Estimates, from a fitted model

ML-estimated Debye temperature [K]
Ba3Sb2CuO9: 350
TaHgSe2 (tantalum mercury selenide): 140
LaPd3Si (lanthanum palladium silicide): 240
MnGe2NiO6: 470
YFe4Sb12 (yttrium iron antimonide): 310
C2/c Rb4Ge0.4Sn2.6Te16: 140
Al2GeO4: 520
LiNbS6: 270